Machine-learning estimates, not calculations

Formula	Space group	Case	Theory	Result
beta-Ga2O3	C2/m	Zn on Ga's site next to interstitial O	ML-HSE06	complex binding energy, Zn_Ga(+1) + O_i(+1) → Zn_Ga–O_i(+2) 0.43 eV
wurtzite AlN	P63mc	single C interstitial directly beside interstitial Co	ML-estimated HSE06	stabilization energy of the pair in C_i(+2) + Co_i(+2) → C_i–Co_i(+4) -1.58 eV
zinc-blende ZnSe	F-43m	Mg on Zn's site next to Si on Zn's site	ML-estimated HSE06	binding energy (positive if they attract) (Mg_Zn(0) + Si_Zn(0) → Mg_Zn–Si_Zn(0)) 0.2 eV
InGaZnO4	P2/m	complex of a Si_O substitution and strontium substituting for indium, an ordered alloy	ML-predicted HSE06	binding energy with the Fermi level at the conduction band's bottom -0.8 eV
monoclinic HfO2	P21/c	Be on Hf's site next to interstitial F	estimated HSE06	charge-neutral pair binding energy 0.81 eV
zinc-blende GaP	-	Sn occupying one Ga site in the first coordination shell of Zr substituting for Ga	surrogate HSE06	charge-neutral pair binding energy 0.52 eV
alpha-quartz SiO2	#154	pair made of an aluminum dopant on a silicon site and a vanadium interstitial defect	ML-predicted HSE06	complex binding energy (energy released on pairing) for (Al_Si–vanadium_i)^+ from Al_Si^- + vanadium_i^2+ 2.72 eV
4H-SiC	-	O on Si's site next to Zn on Si's site	surrogate HSE06	energy released by the reaction O_Si(+1) + Zn_Si(-2) → O_Si–Zn_Si(-1) 1.51 eV
wurtzite GaN	-	nearest-neighbour configuration of one La atom in place of a host Ga atom and the N_i defect	ML-estimated HSE06	pair binding energy for a Fermi level at mid-gap -0.01 eV
bixbyite In2O3	Ia-3	interstitial Cl next to interstitial O	ML-HSE06	binding energy (Fermi level at mid-gap) 0.31 eV
zinc-blende SiGe	-	Be_Ge-In_Si pair, an ordered alloy	surrogate HSE06	binding energy (positive if they attract) (Fermi level at the conduction band's bottom) -0.76 eV
corundum (Al2O3)	-	single Be interstitial immediately neighbouring a single F atom replacing O	surrogate HSE06	charge-neutral pair binding energy 1.07 eV